Estimates for ideal, clean interfaces

At the ML-predicted r2SCAN+rVV10 level, a film of thorium(100) on KSmS2(0001) (remark: this method failed a lab check: work of separation) shows an ideal work of separation of 0.57 J m⁻².
According to ML-predicted r2SCAN+rVV10, a film of neodymium aluminate (11-20) on iron trigallide (101) has an ideal work of separation of 1.19 J m⁻².
At the ML-predicted r2SCAN+rVV10 level, a film of PtSb(10-11) on cubic niobium nitride (100) shows an ideal work of separation of 1.73 J m⁻².
According to ML-predicted r2SCAN+rVV10, a film of niobium(110) on Ti6O(10-10) has an ideal work of separation of 4.08 J m⁻².
According to ML-predicted r2SCAN+rVV10, a film of ditungsten boride (101) on barium fluoride (110) (remark: this method failed a lab check: work of separation) has an ideal work of separation of 0.95 J m⁻².
According to ML-predicted r2SCAN+rVV10, a film of silicon(100) on InGaN2(010) [wurtzite (10-10)] has an ideal work of separation of 2.15 J m⁻².
At the ML-predicted r2SCAN+rVV10 level, Pnma NiSi(011) on Pmn21 Cu2HgSiSe4(010) (remark: this method failed a lab check: work of separation) shows an ideal work of separation of 0.93 J m⁻².
According to ML-predicted r2SCAN+rVV10, a film of chromium germanium telluride (0001) on RbSmO2(0001) has an ideal work of separation of 0.39 J m⁻².
At the ML-predicted r2SCAN+rVV10 level, the titanium aluminide (101)–α-MoB-type molybdenum monoboride (110) interface (remark: this method has passed no lab check, and failed one on pairs that react) shows an ideal work of separation of 3.72 J m⁻².
According to ML-predicted r2SCAN+rVV10, a film of HfW2(100) on strontium telluride (100) (remark: this method failed a lab check: work of separation) has an ideal work of separation of 1.37 J m⁻².
According to ML-predicted r2SCAN+rVV10, a film of Fe3Al2Si4(021) on tungsten disilicide (001) has an ideal work of separation of 3.23 J m⁻².
At the ML-predicted r2SCAN+rVV10 level, a film of tantalum monoboride (001) on tantalum diarsenide (10-1) shows an ideal work of separation of 2.76 J m⁻².
According to ML-predicted r2SCAN+rVV10, the zirconium(0001)–C-terminated tungsten carbide-type tungsten carbide (0001) interface (remark: this method has passed no lab check, and failed one on pairs that react) has an ideal work of separation of 7.74 J m⁻².
According to ML-predicted r2SCAN+rVV10, a film of palladium(110) on iron diarsenide (101) (remark: this method failed a lab check: work of separation) has an ideal work of separation of 3.12 J m⁻².
According to ML-predicted r2SCAN+rVV10, a film of Nb2B3(010) on silver(100) has an ideal work of separation of 2.66 J m⁻².
According to ML-predicted r2SCAN+rVV10, a film of niobium diarsenide (20-1) on hafnium(0001) has an ideal work of separation of 4.15 J m⁻².